These calculated values have been blurred a little, so none is exact.

Estimated electron barrier from the lower sheet into the upper for MoSeTe on SnS2 (remark: unreliable, as it has next to no gap) (approximate r2SCAN+rVV10 with HSE06 band edges): 1.24 eV.
The electron barrier from the lower sheet into the upper that approximate r2SCAN+rVV10 with HSE06 band edges assigns to WSTe/MoSeS bilayer (remark: unreliable, as it has next to no gap) is 1.06 eV.
The short answer is that the approximate r2SCAN+rVV10 with HSE06 band edges hole barrier from the lower sheet into the upper for antimonene on HfS2 (remark: unreliable, as it has next to no gap; this method failed a lab check: barrier for holes) is -1.86 eV.
For Zr in Pd at 850 K, the free energy of segregation to grain boundaries expected from approximate DFT (r2SCAN) is about -0.38 eV.
The upper bound on the migration barrier (in all three dimensions) for H diffusing interstitially in ZrSiO$_4$ (I4$_1$/amd, #141, zircon-type, q = +1), according to approximate DFT (r2SCAN), is 0.79 eV.
The approximate r2SCAN (Ansatz, on a learned potential's structure, grain ang: 18, mesh ang: 32, relaxed ang: 12) value of the segregation energy per defect for a Σ = 19 (331) grain boundary in Rh with S inserted into cavity 1 is about -1.37 eV.
For the binding energy (positive if they attract) (between neutral defects) for the H-Ga pair (H$_{i}$–Ga$_{Al}$) in α-Al$_2$O$_3$, the approximate hybrid DFT (HSE06) value is -0.5 eV.
We report the approximate DFT (r2SCAN) lowest energy found relative to the nearest pair (charge -1, 4.52 Å apart) for the Ge-B pair (Ge$_{Si}$–B$_{Si}$) in diamond cubic Si (Fd-3m, #227) as -0.06 eV.
Q: What is the approximate hybrid DFT (HSE06) binding energy (positive if they attract) (between neutral defects) for the Be-Be pair (Be$_{Ga}$–Be$_{Ga}$) in zinc-blende GaAs? A: -0.4 eV.
For a system consisting of the S-O pair (S$_{C}$–O$_{C}$) in 4H-SiC, the approximate hybrid DFT (HSE06) binding energy (positive if they attract) (between neutral defects) is 0.7 eV.
Turning to AgYTe$_2$(001) on a SiO$_2$(001) [P4$_1$2$_1$2] substrate, the approximate r2SCAN+rVV10 with HSE06 band edges conduction offset (film less substrate) amounts to -2.20 eV.
The short answer is that the approximate r2SCAN (Ansatz, on a learned potential's structure, mesh ang: 32) segregation energy per defect for the second configuration of the W Σ27(552) GB with substitutional F at the open site and substitutional H at the compressed site is about -0.93 eV.
Approximate DFT (r2SCAN) upper bound on the migration barrier (in all three dimensions) for Co diffusing interstitially in tungsten selenide WSe$_2$ (P6$_3$/mmc, #194, bulk 2H, q = 0, unpaired electrons: 1) (remark: At the lowest form or the saddle a carrier is only weakly bound, and spreads over much of the supercell): about 1.79 eV.
With approximate hybrid DFT (HSE06), the migration barrier (in all three dimensions) for N diffusing interstitially in C (Fd-3m, #227, diamond-cubic, q = 0, unpaired electrons: 1) is 2.06 eV.
This section concerns the Sn-Li pair (Sn$_{Zn}$–Li$_{Zn}$) in wurtzite ZnO (remark: a level of Li_Zn(0) may be missing; Li_Zn probably holds its hole too weakly here), whose binding energy (positive if they attract) (between neutral defects) in approximate hybrid DFT (HSE06) is 3.68 eV.
The entry for a film of La$_3$Ru on amorphous ZrO$_2$ (remark: a learned potential made the glass) records the approximate DFT (r2SCAN) unrelaxed work of separation as 3.2 J/m².
